Rough figures, taken from calculations and perturbed at random

With approximate DFT-HSE06, we obtain for B on Ga's site next to a vacancy of N in wurtzite GaN in P63mc a pairing energy (positive = bound) for Fermi energy at the valence band edge of 1.6 eV.
Calculations on the oxygen–germanium complex (O_i–Ge_Ga) in monoclinic Ga2O3 with approximate DFT-HSE06 yield a pairing energy (positive = bound) for Ge_Ga⁺ + O_i⁰ ⇌ (Ge_Ga–O_i)⁺ of -0.2 eV.
With approximate DFT-HSE06, we obtain for the tin–magnesium complex (Sn_Hf–Mg_Hf) in monoclinic HfO2 in P21/c (remark: the host may rearrange around Mg_Hf–Sn_Hf(+1); a lower state of Mg_Hf–Sn_Hf(+1) may be missing; the host may rearrange around Mg_Hf(+1)) a pairing energy (positive = bound) for Mg_Hf⁺ + Sn_Hf⁰ ⇌ (Mg_Hf–Sn_Hf)⁺ of 0.63 eV.
With approximate DFT-HSE06, we obtain for the scandium–hafnium complex (Sc_Al–Hf_Al) in AlN a pairing energy (positive = bound) for Fermi energy at mid-gap of -0.09 eV.